# Estimates from a network trained on simulations for known or invented materials

* ZnC2Te2O6F6 in P-1: ML-r²SCAN+rVV10 (remark: without LO-TO splitting) highest Γ-point phonon frequency 1290 cm^-1